Rough figures, taken from calculations and perturbed at random

Q: What does approximate hybrid DFT (HSE06) give for Au on Si's site next to S on Si's site in diamond cubic Si in Fd-3m (remark: at or just beyond a band edge in HSE06)?
A: The E(2+/+) - E_VBM is 0.08 eV.